Values estimated by a neural network.

| formula | symmetry | system | theory | remark | result |
|---|---|---|---|---|---|
| ScPd3 on ZnTe(001) | - | - | ML-r2SCAN meta-GGA | - | energy per unit interface area 0.41 J m-2 |
| Hf3 Sb4 W1 | P4/mmm | - | ML-r2SCAN meta-GGA | - | predicted band-gap energy 0.00 eV |
| Pb₃(PO₄)₂ (lead(II) phosphate) | R3̄m | antisite P on the Pb sublattice, at the allowed chemical potentials that minimize its formation energy | ML-r²SCAN with HSE06 band edges | further charges may be stable | midgap formation energy 2.54 eV |
| amorphous In₀.₄₄Si₀.₃₃Sn₀.₂₃O₁.₇₈ | - | - | ML-r2SCAN meta-GGA | a learned potential made the glass | ε(0) 11.2 |
| As2 Ga4 O11 | P3m1 | - | ML-G0W0 with spin-orbit coupling | - | predicted band-gap energy 4.53 eV |
| Cr1 Ir12 Ti3 | P4/mmm | migration of the Ti vacancy, path: the easiest | ML-r²SCAN on a learned potential's paths | - | migration energy ΔE_m 2.64 eV |
| Al2 La1 Mn2 Y2 | Cm | - | ML-r2SCAN meta-GGA | - | free-carrier plasma frequency 1.71 eV |
| amorphous La₀.₄₇S₀.₃₅As₀.₁₈ | - | - | ML-r²SCAN+rVV10 | a learned potential made the glass | energy of formation -1.88 eV atom⁻¹ |